compound; space group; case; functional; remark; result
amorphous silicon aluminum oxynitride (Si0.93Al0.07O1.631N0.222); -; -; ML-r2SCAN meta-GGA; a learned potential made the glass; ε_s 4.44
a-Bi0.74Nb0.15Te0.11O1.7; -; -; ML-r²SCAN+rVV10; a learned potential made the glass; Young's modulus of elasticity 46.3 GPa
Na(110) (Im-3m) on SiTe2(0001) (P-3m1); -; -; ML-r²SCAN+rVV10; this method failed a lab check; interface separation energy 1.18 J/m²
BiNbO4 (bismuth niobate); C2/c, #15; Nb_Bi center; ML-r²SCAN with HSE06 band edges; further charges may be stable; acceptor level (0/-) above E_v 3.46 eV
Zr10ZnSn7N6; P-3m1, #164; -; ML-r2SCAN meta-GGA; -; formation energy -1.11 eV/atom
W3Re2C4; P63/mmc, #194; -; ML-r2SCAN meta-GGA; -; predicted electronic band gap 0.00 eV
amorphous C49H51 at 1.738 g/cm³; -; -; ML-r²SCAN+rVV10; a learned potential made the glass; Young's modulus of elasticity 95 GPa
amorphous SiO2/HfO2 stack with an oxide layer whose cations are 75% calcium and 25% thulium; -; -; ML-r2SCAN meta-GGA; "a learned potential made the glass; this method failed a lab check; the HfO2 is largely crystalline"; threshold-voltage change (ΔV_TH) -0.739 V
Cs3PrMo2P2C15; R-3m, #166; (10-17) surface; ML-RPBE; -; oxygen adsorption energy calculated with the RPBE functional -0.17 eV
WMoS4; P-3m1, #164; N_S center; ML-r²SCAN+rVV10 with HSE06 band edges; further charges may be stable; acceptor level (0/-) above E_v 0.17 eV
Ba8Pd23PtO32; I-4m2, #119; (103) surface; ML-r2SCAN meta-GGA; -; E_surf 1.48 J/m²
Mn3Ga2O8; C2/m; -; ML-r²SCAN+U; -; hole mass 3.5 mₑ